Rough figures, taken from calculations and perturbed at random

Formula	Space group	Case	Method	Remark	Result
baddeleyite (ZrO2)	-	first-neighbour pair formed by one Sc atom in place of a host Zr atom and the Ge_Zr substitutional defect	approximate HSE06	-	ε(0/-1) above the valence band maximum 0.89 eV
anatase TiO2	I41/amd	single Ti vacancy directly beside the V_O defect	approximate HSE06	the host may rearrange around v_O–v_Ti(0); the host may rearrange around v_Ti(0)	binding energy in the neutral charge state 4.8 eV
GaP	F-43m	interstitial Cr atom carrying total charge +1, zinc-blende, unpaired electrons: 5	approximate HSE06	-	migration enthalpy (in all three dimensions) 0.78 eV
β-Ga2O3	-	Zr on Ga's site next to a vacancy of Ga	approximate HSE06	Zr_Ga–v_Ga can rearrange into a lower defect; v_Ga can rearrange into a lower defect	binding energy for E_F pinned at the conduction band's bottom 1.23 eV
zinc-blende GaAs	-	nearest-neighbour configuration of the Cu_Ga substitutional defect and substitutional Si on the As site	approximate HSE06	Cu_Ga–Si_As can rearrange into a lower defect	defect-pair binding energy for Cu_Ga(0) + Si_As(-1) → Cu_Ga–Si_As(-1) 0.36 eV
alpha-quartz SiO2	-	Hf on the Si sublattice as a nearest neighbour of one F atom in an interstitial position	approximate HSE06	the host may rearrange around Hf_Si–F_i(0); Hf_Si–F_i can rearrange into a lower defect	transition level above valence band (0/-1) 1.58 eV
bulk 2H-WS2	-	Cl on S's site next to a vacancy of S	approximate HSE06	-	binding energy of the pair in charge state -1 0.32 eV
monoclinic HfO2	-	nearest-neighbour pair of an extra H atom between lattice sites and In on the Hf sublattice	approximate HSE06	-	binding energy when E_F lies at the conduction band's bottom -0.25 eV
wurtzite GaN	-	Sc substituting for Ga next to Mn occupying one Ga site	approximate HSE06	-	binding energy (positive if they attract) (Fermi level at the conduction band's bottom) 0 eV
zinc-blende CdTe	-	P at a site normally held by Te as a nearest neighbour of the V_Cd defect	approximate HSE06	P_Te–v_Cd(+3) can rearrange into a lower defect; P_Te–v_Cd can rearrange into a lower defect; the host may rearrange around P_Te(+1)	complex binding energy for total charge +3 2.45 eV
InP	F-43m	interstitial Fe [+2], zinc-blende, unpaired electrons: 4	approximate r2SCAN	-	migration enthalpy (in all three dimensions) 0.89 eV
fcc Ag	-	interstitially diffusing H	approximate r2SCAN	-	migration barrier (in all three dimensions) 0.12 eV
zinc-blende BN	-	nearest-neighbor pair of silicon replacing a boron atom and a carbon atom occupying a nitrogen site	approximate HSE06	-	+1/0 charge-state transition energy above the VBM 0.04 eV
bixbyite In2O3	-	F occupying one O site immediately neighbouring one Hf atom in place of a host In atom	approximate HSE06	-	pair binding energy at total charge +2 -1.28 eV
SiGe, ordered as zinc blende (the real alloy is random)	-	C_Si-H_i pair	approximate HSE06	C_Si–H_i(+1) can rearrange into a lower defect; C_Si–H_i can rearrange into a lower defect	energy of the +1/0 transition above the valence band top 0.21 eV
alpha-quartz GeO2	P3121	substitutional Al on the Ge sublattice paired with a N atom occupying an O site	approximate HSE06	Al_Ge–N_O(+2) has rearranged away from the named sites; the host may rearrange around Al_Ge–N_O(+2); the host may rearrange around N_O(+2)	Fermi-level-dependent binding energy at the host's own trapped hole's level 1.55 eV